crystalline TaVN2 on top of a-Al2O3
functional: ML-DFT-r2SCAN
remark: a learned potential made the glass
ideal work of separation with unrelaxed surfaces: 1.73 J/m2